Approximate values from a learned model:

When Co (0001) on top of ZnF2 (100) is calculated with ML-r²SCAN+rVV10 (remark: this method failed a lab check), the work of separation is 0.80 J/m².